Ba2Li3C2NO4 (R3c), (11-20) face by ML-DFT-r2SCAN -> ionization potential (IP) 3.88 eV
CaSc4CuMo2O12 (P2221), (111) surface by ML-r2SCAN+U -> ionization potential (IP) 4.66 eV
Sm3CuSiS7 (P6_3), (10-11) face by ML-DFT-r2SCAN (remark: 4f levels left out) -> ionization potential (IP) 5.34 eV
ZnIn4Se5 (P-3m1), (0001) surface by ML-DFT-r2SCAN -> ionization potential (IP) 5.83 eV
TiSi2O6 (C2/c), (101) surface by ML-DFT-r2SCAN -> ionization potential (IP) 8.10 eV
SrZnOTe (Pnma), (112) face by ML-DFT-r2SCAN -> ionization potential (IP) 4.82 eV
sodium pyrosulfate (C2/c), (100) face by ML-DFT-r2SCAN -> ionization potential (IP) 7.64 eV
Pd2Sb2O5 (P2_1/m), (10-2) face by ML-DFT-r2SCAN -> ionization potential (IP) 4.84 eV
Fr2BeSiO4 (P6_3mc), (10-10) face by ML-DFT-r2SCAN -> ionization potential (IP) 3.34 eV
TlCrTiSeS3 (R-3), (001) face by ML-DFT-r2SCAN -> ionization potential (IP) 4.41 eV
Sc2TiO5 (C2/c), (10-1) face by ML-DFT-r2SCAN -> ionization potential (IP) 7.04 eV
SnNbF6 (Cmce), (001) face by ML-r2SCAN+rVV10 -> ionization potential (IP) 4.98 eV